These calculated values have been blurred a little, so none is exact

compound, case, functional, result
GaAs (gallium arsenide), boron substituting for gallium adjacent to an arsenic antisite on the gallium site, approximate HSE, charge-state transition level (0/+1) under the CBM 0.67 eV
h-boron nitride, oxygen substituting for nitrogen adjacent to a nitrogen antisite on the boron site, approximate HSE, charge-state transition level (0/+1) under the CBM 3.32 eV
monoclinic zirconia, oxygen vacancy adjacent to carbon substituting for oxygen, approximate HSE, charge-state transition level (-1/0) under the CBM 1.08 eV